formula & symmetry & system & method & ionization potential (IP) [eV] \\
\hline
cubic CaPbS₂ & Fd-3m & (331) face, from the bulk band edges & ML-r²SCAN+rVV10 & 4.71 \\